# Surrogate-model predictions for known or invented materials (not simulated directly)

ML-r2SCAN with hybrid band edges predicts that amorphous Ca0.6Si0.4O1.2N0.13 on monolayer MoTe2 (remark: a learned potential made the glass; this method failed a lab check) has a conduction-edge offset (barrier for electrons) of 2.75 eV.
ML-r2SCAN with hybrid band edges predicts that amorphous Zn0.5Ti0.5O0.91N0.39 on monolayer WS2 (remark: a learned potential made the glass; this method failed a lab check) has a conduction-edge offset (barrier for electrons) of 0.89 eV.
ML-r2SCAN with hybrid band edges gives the interface between a-AlO$_{1.09}$N$_{0.27}$ and InAs (remark: a learned potential made the glass; this method failed a lab check) a conduction-edge offset (barrier for electrons) of 3.22 eV.
ML-r2SCAN with hybrid band edges gives the interface between a-ZrO$_{1.45}$N$_{0.36}$ and 1L-WS$_{2}$ (remark: a learned potential made the glass; this method failed a lab check) a conduction-edge offset (barrier for electrons) of 1.23 eV.
ML-r2SCAN with hybrid band edges predicts that the interface between a-Zr$_{0.7}$La$_{0.3}$O$_{1.85}$ and GaN (remark: a learned potential made the glass; this method failed a lab check) has a conduction-edge offset (barrier for electrons) of 1.54 eV.
ML-r2SCAN with hybrid band edges gives the interface between a-Zr$_{0.6}$Lu$_{0.4}$O$_{1.8}$ and 4H-SiC (remark: a learned potential made the glass; this method failed a lab check) a conduction-edge offset (barrier for electrons) of 0.37 eV.
ML-r2SCAN with hybrid band edges gives the interface between a-In$_{0.6}$Al$_{0.4}$O$_{1.46}$N$_{0.16}$ and 4H-SiC (remark: a learned potential made the glass; this method failed a lab check) a conduction-edge offset (barrier for electrons) of -1.65 eV.
ML-r2SCAN with hybrid band edges predicts that the interface between a-Hf$_{0.9}$Ti$_{0.1}$O$_{2}$ and GaN (remark: a learned potential made the glass; this method failed a lab check) has a conduction-edge offset (barrier for electrons) of 1.55 eV.
ML-r2SCAN with hybrid band edges gives the interface between a-Al$_{0.6}$Y$_{0.4}$O$_{1.5}$ and AlGaAs$_{2}$ (remark: a learned potential made the glass; this method failed a lab check) a conduction-edge offset (barrier for electrons) of 1.40 eV.
ML-r2SCAN with hybrid band edges predicts that amorphous Be0.5Si0.5O1.29N0.14 on Ge (remark: a learned potential made the glass; this method failed a lab check) has a conduction-edge offset (barrier for electrons) of 4.11 eV.
ML-r2SCAN with hybrid band edges predicts that the interface between a-Al$_{0.8}$Sm$_{0.2}$O$_{1.5}$ and 4H-SiC (remark: a learned potential made the glass; this method failed a lab check; 4f levels left out) has a conduction-edge offset (barrier for electrons) of 0.93 eV.
ML-r2SCAN with hybrid band edges gives the interface between a-Hf$_{0.7}$Al$_{0.3}$O$_{1.85}$ and GaN (remark: a learned potential made the glass; this method failed a lab check) a conduction-edge offset (barrier for electrons) of 2.11 eV.